Machine-learning estimates, not calculations

According to ML-r2SCAN+rVV10, RuS2 (100) (Pa-3)/K2Se3 (010) (Cmc21) has an ideal work of separation (W_sep) of 0.87 J/m2. At the ML-r2SCAN+rVV10 level, P63mc MoN(11-20) on Im-3m Fe(110) shows an ideal work of separation (W_sep) of 3.83 J/m2. According to ML-r2SCAN+rVV10, Ni (100) (Fm-3m)/TiSe (10-10) (P63/mmc) has an ideal work of separation (W_sep) of 3.12 J/m2. According to ML-r2SCAN+rVV10, Pm-3m TbZn(100) on F-43m GaAs(110) (remark: this method failed a lab check: work of separation) has an ideal work of separation (W_sep) of 2.24 J/m2.